MnBeTl2I6 (P63/mmc) by ML-r2SCAN+U+rVV10 → hole mass 1.19 m_e